## junction between KNb0.25Ta0.75O3 and SrHfO3 grown on YInO3(001)
an ML model of a dielectric-dependent hybrid+SOC results
remark: this method failed a lab check
Ev(KTa0.75Nb0.25O3) - Ev(SrHfO3): 0.36 eV

## amorphous Si53La35Y12 oxynitride with 7% N
ML-HSE06 results
remark: a learned potential made the glass
estimated Eg including tail states: 5.07 eV

## Y2Ir3Ge5 (space group Ibam)
ML-r2SCAN results
ωp: 2.50 eV

## Al5K2Cs3Po10 (space group Imma, No. 74)
ML-r²SCAN+rVV10 results
electron effective mass: 0.34 m_0

## In3AuSm3Ge2 (space group P-62m, No. 189)
ML-r2SCAN results
bulk modulus B0: 76 GPa

## GaNi3B8Ir10Rh5 (space group C2/m)
ML-r2SCAN results
estimated band-gap energy: 0.00 eV

## a-Y0.7Hf0.3O1.65 in contact with monolayer MoS2
ML-r²SCAN with hybrid band edges results
remark: a learned potential made the glass; this method failed a lab check
Ec(Y0.7Hf0.3O1.65) - Ec(MoS2): 3.33 eV

## Ir3In3Gd2Sr6 (space group Pma2, No. 28)
ML-r2SCAN results
bulk modulus B0: 38.4 GPa

## SrSb2GeS6 (space group R3, No. 146)
ML-r²SCAN+rVV10 results
electron effective mass: 1.08 m_0

## orthorhombic CaAg (010)/monoclinic SrBi2O4 (100) interface
ML-r²SCAN+rVV10 with HSE06 band edges results
remark: this method failed a lab check
electron barrier height: 0.14 eV

## Ni (111) in contact with MoSi-terminated Mo5Si3 (110) (W5Si3 type)
ML-r²SCAN+rVV10 results
remark: this method failed a lab check
separation work: 4.55 J m⁻²

## Al9Ca2Sr (space group R-3m, No. 166)
ML-PBEsol results
electron-phonon resistivity at 300 K: 21.7 μΩ·cm

## amorphous AlTeSe (atomic ratio Al:Te:Se = 20:66:14)
ML-r²SCAN with HSE06's shift results
remark: a learned potential made the glass; this method failed a lab check
estimated optical gap E_opt from Tauc extrapolation: 0.74 eV

## Na on top of 6H-SiC (000-1)
ML-r²SCAN with HSE06 band edges results
remark: this method failed a lab check
electron barrier height: 2.79 eV

## monoclinic Cu2SiS3 (010)/cubic PtP2 (110)
ML-r²SCAN+rVV10 with HSE06 band edges results
Ev(Cu2SiS3) - Ev(PtP2): 0.00 eV

## NbTlBa2O6 (space group Fm-3m, No. 225), interchange of one Tl atom and one Nb atom, charge: 0
ML-r2SCAN results
formation energy of a close antisite pair: 1.09 eV